Learned estimates of DFT results (not calculations).

According to ML-r2SCAN+rVV10, Sr3TeSe3 (space group P1) (at 300 kelvin) has a lattice thermal diffusivity αL of 1.41 mm²/s.
According to ML-r2SCAN+rVV10, HfSeTe (space group P21/m) (at 300 K) has a lattice thermal diffusivity αL of 3.68 mm²/s.
According to ML-r2SCAN+U, CaPPaO6 (space group P1) (at 300 kelvin) has a lattice thermal diffusivity αL of 0.91 mm²/s.
According to ML-DFT-r2SCAN, Sr2Sb2O7 (space group Imma) (at 300 K) has a lattice thermal diffusivity αL of 1.63 mm²/s.